BiScS3(121) (#62)
functional: ML-r2SCAN+rVV10
ionization energy: 5.99 eV

Bi(0001)/Ta3N5(110) stack
functional: ML-r2SCAN+rVV10 with HSE06 band edges
electron Schottky barrier: 0.46 eV

amorphous As63Sc17Al12Ta8 oxide
functional: an ML model of a learned potential
density: 3.87 g cm⁻³

PaV31C31H(10-1) (#12)
functional: ML-r2SCAN meta-GGA
E_vac − E_F: 3.97 eV

Nd2O3 (Ia-3)
functional: ML-r2SCAN meta-GGA
average linear thermal expansion coefficient at 300 K: 6.9 ×10⁻⁶ K⁻¹

perovskite ErScO3
functional: ML-HSE06, on the structure from r2SCAN
HSE06 electronic dielectric constant: 4.06

Mg2NiGa3 (#166)
functional: ML-r2SCAN meta-GGA
modulus of rigidity (G): 45.5 GPa

BiInSeO6 (P312), In and Se on each other's sites, charge: 0
functional: ML-r2SCAN meta-GGA
swap energy ΔE_swap for two nearby atoms: 1.60 eV